Q: What does ML-r2SCAN+rVV10 shifted to the HSE06 gap give for K3LaHf9In2O27 (#8)?
A: The zero-frequency electronic refractive index is 1.92.